## ZnTiO3 in R-3, no. 148, (0001) slab, from the bulk band edges
ML-DFT-HSE06 results
ionization energy: 7.31 eV